Surrogate-model predictions (not calculations):

We ran ML-DFT-r2SCAN on Ge4LiY4 in Pnma, No. 62 and found that its predicted band gap is 0.0 eV. We ran ML-r2SCAN with HSE06's shift on glassy Ta2O5–In2O3 (57 mol% Ta2O5, 43 mol% In2O3) (remark: a learned potential made the glass; this method failed a lab check) and found that its predicted Tauc gap is 4.3 eV. When H solute in Ag at 900 K is calculated with ML-DFT-r2SCAN, the free energy of segregation to grain boundaries is 0.0 eV. When AlNNb in Pmm2, No. 25 is calculated with ML-DFT-r2SCAN, the formation energy is -1.0 eV/atom. When Cl substituting for O (Cl_O) in As2Ba5O2 in P4/mmm, No. 123 is calculated with ML-DD-RSH-CAM (remark: further charges may be stable), the transition level above valence band (0/-1) is 1.7 eV. When Ca2Ge2O8 in Pm-3m, No. 221 is calculated with ML-DFT-r2SCAN, the static dielectric constant is 14. We ran ML-r2SCAN+rVV10 with HSE06 band edges on Fm-3m KCl(100) on I41/amd HfSiO4(100) and found that its valence offset (film less substrate) is 0.5 eV. We ran ML-r2SCAN with HSE06's shift on glassy HfO2–Lu2O3 (96.4 mol% HfO2, 3.6 mol% Lu2O3) (remark: a learned potential made the glass; this method failed a lab check) and found that its predicted Tauc gap is 5.5 eV.